# Estimates from a network trained on simulations for possibly hypothetical materials

SbO(AsO₄) in P4/n, no. 85, neutral V_O defect, O-rich
functional: ML-HSE06
E_f: 2.20 eV

Al₂In₉GaAs₁₂ in Pn3̄m, no. 224, neutral V_As defect, As-rich
functional: ML-r2SCAN+rVV10
E_f: 1.98 eV